Estimates, from a fitted model

# ML-estimated Debye temperature [K]
Cu0.6Pd0.4: 310
KCa4Rh2SO12: 410
InNb3S6: 290
K2Ga2S7 (C2/c): 220
AsCo3Pb2: 230
Ba3Ge2P4: 270
Rb3SrMn6As9: 220
YbRu0.04As3.96Rh6: 290
CeCo6As6 (Cmcm): 390
Ru0.8Nb0.2As (I41md): 380
BaGe2Rh2: 260
LaSe3: 220
PrClN5O11: 250
LaB2As2: 390
LuMg2MnCu3: 290
MnB2Os3: 420
Sr2Ag5O6: 260
Tl(CoO)2: 230
Nb2CrP3SO15: 450
Sr2Cu2Cr(SeO)2: 250
Nb0.62Mo0.38B2: 820
CaMnSi3: 470
LuCd: 210
Cd3Ge2S6 (P-31c): 230